Compound; Space group; Case; Theory; Remark; Charge-state 0 formation energy (EF at the VB maximum) [eV]
BeP2; C2/c; Si_P center, at the defect's most favorable μ limit; ML-r2SCAN with HSE06 band edges; further charges may be stable; 1.83
Sr2Sn; Pnma; Sb_Sn center, at the defect's most favorable μ limit; ML-r2SCAN with HSE06 band edges; further charges may be stable; 0.21
Cu3PSe4; I-42m; Ge on Cu's site, in the growth that favours it most; ML-r2SCAN with HSE06 band edges; further charges may be stable; 2.20
Cs2AlBSe4; I-4; V_Cs center, at the defect's most favorable μ limit; ML-r2SCAN with HSE06 band edges; further charges may be stable; 0.94
GaAl4Sb5; Imm2; Ge_Ga center, at the defect's most favorable μ limit; ML-r2SCAN+rVV10 with HSE06 band edges; further charges may be stable; 1.16
IrSbS; Pbca; H_i center, at the defect's most favorable μ limit; ML-r2SCAN with HSE06 band edges; further charges may be stable; 2.53
MgBeS2; Pna21; interstitial Mg, in the growth that favours it most; ML-r2SCAN with HSE06 band edges; further charges may be stable; 4.46
ZnP2S6; C2/c; As_S center, at the defect's most favorable μ limit; ML-r2SCAN with HSE06 band edges; further charges may be stable; 1.84
Cu2Ga2SeS3; C2; Ni on Cu's site, in the growth that favours it most; ML-r2SCAN with HSE06 band edges; further charges may be stable; 0.42
Ba2SrWO6; C2/m; Nb_W center, at the defect's most favorable μ limit; ML-r2SCAN with HSE06 band edges; further charges may be stable; 1.26
CsNa2Sb; Fm-3m; Cs on Na's site, in the growth that favours it most; ML-r2SCAN+rVV10 with HSE06 band edges; further charges may be stable; 0.61
Ba2B4Se13; P2_1/c; F_Se center, at the defect's most favorable μ limit; ML-r2SCAN with HSE06 band edges; further charges may be stable; 1.26
Cd6Ge4As3P9; P-43m; As on P's site, in the growth that favours it most; ML-r2SCAN with HSE06 band edges; further charges may be stable; -0.07
Ca2Sn; Pnma; Ba_Ca center, at the defect's most favorable μ limit; ML-r2SCAN with HSE06 band edges; further charges may be stable; 0.16
SrO; Fm-3m; V_Sr center, at the defect's most favorable μ limit; ML-r2SCAN with HSE06 band edges; further charges may be stable; 3.98
Ba3ZnNb2O9; P-3m1; Al_Zn center, at the defect's most favorable μ limit; ML-r2SCAN with HSE06 band edges; further charges may be stable; 0.77
BeTe; F-43m; Ti_Be center, at the defect's most favorable μ limit; ML-r2SCAN with HSE06 band edges; further charges may be stable; 1.85
Sb2O3; Pnma; F_O center, at the defect's most favorable μ limit; ML-r2SCAN+rVV10 with HSE06 band edges; further charges may be stable; 1.23
ZnLa2S4; Fd-3m; F on S's site, in the growth that favours it most; ML-r2SCAN with HSE06 band edges; further charges may be stable; 0.31
HgBeSe2; I-42d; Eu_Hg center, at the defect's most favorable μ limit; ML-r2SCAN with HSE06 band edges; further charges may be stable; 1.10
CaCd2S3; Imm2; V_S center, at the defect's most favorable μ limit; ML-r2SCAN with HSE06 band edges; further charges may be stable; 1.61
CdSnP2; I-42d; S_P center, at the defect's most favorable μ limit; ML-r2SCAN with HSE06 band edges; further charges may be stable; 1.03
TlAsO(SO4)2; P212121; Si on As's site, in the growth that favours it most; ML-r2SCAN with HSE06 band edges; further charges may be stable; 1.79
Al2CS; P-4m2; interstitial H, in the growth that favours it most; ML-r2SCAN with HSE06 band edges; further charges may be stable; 0.94